Estimates for ideal, clean interfaces

α-SnWO₄(010)/hexagonal gallium nitride (112̄0) by surrogate r2SCAN+rVV10 => work per unit area to separate the interface into two free surfaces 0.85 J/m^2